These calculated values have been blurred a little, so none is exact.

Note on hexagonal WSe<sub>2</sub>(0001) on a tetragonal Sm<sub>2</sub>O<sub>2</sub>Te(101) substrate: ideal work of separation (W<sub>sep</sub>) with approximate r2SCAN+rVV10 is 0.0 J/m2.
The approximate r2SCAN+rVV10 functional places the ideal work of separation (W<sub>sep</sub>) for chalcopyrite CuBS<sub>2</sub>(103) on an orthorhombic Mg<sub>2</sub>SiO<sub>4</sub>(100) substrate at about 1.08 J/m2.
Property: ideal work of separation (W<sub>sep</sub>); system: R-3m As(0001) on F-43m GaAs(110) (remark: this method failed a lab check: work of separation); approximate r2SCAN+rVV10 value: about 0.05 J/m2.
Method: approximate r2SCAN+rVV10; property: ideal work of separation (W<sub>sep</sub>); structure: orthorhombic Cu<sub>3</sub>AsS<sub>4</sub>(110) on a cubic ScN(100) substrate; value: 0.19 J/m2.
The approximate r2SCAN+rVV10 number for the ideal work of separation (W<sub>sep</sub>) of cubic BN(110) on a trigonal Pr<sub>2</sub>O<sub>2</sub>Se(0001) substrate is about 1.67 J/m2.
The approximate r2SCAN+rVV10 result for the ideal work of separation (W<sub>sep</sub>) of cubic RuAl(100) on a cubic LaMg(100) substrate is 3.60 J/m2.
We report the approximate r2SCAN+rVV10 ideal work of separation (W<sub>sep</sub>) for hexagonal Ti(0001) on a SiO<sub>2</sub>(101) [P4<sub>1</sub>2<sub>1</sub>2] substrate (remark: this method failed a lab check: work of separation) as about 2.97 J/m2.
Approximate r2SCAN+rVV10 | orthorhombic perovskite SrRuO<sub>3</sub>(100) on a cubic NiAl(110) substrate | ideal work of separation (W<sub>sep</sub>) | about 2.4 J/m2
Result for tetragonal Zr<sub>3</sub>GeO<sub>8</sub>(001) on a SiO<sub>2</sub>(110) [I-42d] substrate, approximate r2SCAN+rVV10 level, ideal work of separation (W<sub>sep</sub>): 3.04 J/m2.
